Values estimated by a neural network for known or invented materials (not first-principles results):

We ran ML-r²SCAN on a (1 0 7) slab of Eu₂MgO₂ [I4/mmm, tetragonal] and found that its work function is 2.48 eV.

When a film of rhombohedral CdCl₂(0001) on monoclinic ZrO₂(110) is calculated with ML-r2SCAN+rVV10 (remark: this method failed a lab check), the work of separation is 0.34 J/m².

We ran ML-r2SCAN+rVV10 on a film of cubic AgSbF₆(100) on CdSb-type ZnAs(100) (remark: this method failed a lab check) and found that its work of separation is 0.59 J/m².

When La₄AlGaCo₄ [P4, tetragonal] is calculated with ML-r²SCAN, the plasma frequency is 1.83 eV.